# ML estimates for materials that may not exist

ML-DFT (r2SCAN) run on Hf in P6₃/mmc, no. 194, dilute Ru impurity finished: E_sol relative to the pure solute element = 0.5 eV